{"formula": "yttrium sesquitelluride (Y2Te3)", "sg": "P2_1/m, No. 11", "case": "(10-1) slab", "xc": "ML-r²SCAN+rVV10", "ionization energy [eV]": 5.4}
{"formula": "MoNi3O6", "sg": "R-3, No. 148", "case": "(12-32) slab", "xc": "ML-r²SCAN+rVV10", "ionization energy [eV]": 5.9}
{"formula": "Ni2Ga2O5", "sg": "Pbca", "case": "(111) surface", "xc": "ML-r2SCAN", "ionization energy [eV]": 5.2}
{"formula": "HfZn2O4", "sg": "P4_322, No. 95", "case": "(100) slab", "xc": "ML-r2SCAN", "ionization energy [eV]": 6.1}
{"formula": "BiPO4", "sg": "P31m", "case": "(10-10) surface", "xc": "ML-r2SCAN", "ionization energy [eV]": 6.9}
{"formula": "PdGaGeIrTe2", "sg": "P21/c", "case": "(10-2) surface", "xc": "ML-r²SCAN+rVV10", "ionization energy [eV]": 5.0}
{"formula": "FeCdK2O4", "sg": "I-4, No. 82", "case": "(100) slab", "xc": "ML-r2SCAN", "ionization energy [eV]": 4.1}
{"formula": "HgInAlS3", "sg": "C2/m, No. 12", "case": "(100) slab", "xc": "ML-r²SCAN+rVV10", "ionization energy [eV]": 5.7}
{"formula": "Ba2OTe", "sg": "P4/nmm, No. 129", "case": "(001) slab", "xc": "ML-r2SCAN", "ionization energy [eV]": 4.1}
{"formula": "Cu2YSrO5", "sg": "P4/mmm, No. 123", "case": "(103) slab", "xc": "ML-r²SCAN+rVV10", "ionization energy [eV]": 5.1}
{"formula": "rubidium iodate (RbIO3)", "sg": "R3m, No. 160", "case": "(11-20) slab", "xc": "ML-r²SCAN+rVV10", "ionization energy [eV]": 6.3}
{"formula": "WTaKO6", "sg": "Imma, No. 74", "case": "(011) slab", "xc": "ML-r2SCAN", "ionization energy [eV]": 5.9}
{"formula": "Y3Li4SbSe8", "sg": "R-3m, No. 166", "case": "(10-14) slab", "xc": "ML-r2SCAN", "ionization energy [eV]": 5.0}
{"formula": "Zr2N2S", "sg": "P6_3/mmc, No. 194", "case": "(0001) slab", "xc": "ML-r2SCAN", "ionization energy [eV]": 6.7}
{"formula": "InRbKCsBr6", "sg": "Cc, No. 9", "case": "(33-1) slab", "xc": "ML-r2SCAN", "ionization energy [eV]": 6.3}
{"formula": "TaRb2SBr5", "sg": "I4mm, No. 107", "case": "(110) slab", "xc": "ML-r²SCAN+rVV10", "ionization energy [eV]": 6.3}